Rough figures, taken from calculations and perturbed at random

When interstitial Ca (Ca_i) diffusion in θ-alumina (C2/m, No. 12) (doubly positive) is calculated with approximate HSE06, the migration energy along [0 1 0] is 0.65 eV.
When interstitial As (As_i) diffusion in α-quartz germanium dioxide (P3121, No. 152) (triply positive) is calculated with approximate r²SCAN, the migration energy along [0 1 0] is 0.57 eV.